# Properties predicted by machine learning (not first-principles results)

ML-r2SCAN+rVV10 predicts that the rocksaline MgMoN$_{2}$(0001)/tetragonal NbPd$_{3}$(001) interface (remark: this method failed a lab check) has a W$_{sep}$ of 3.00 J m-2.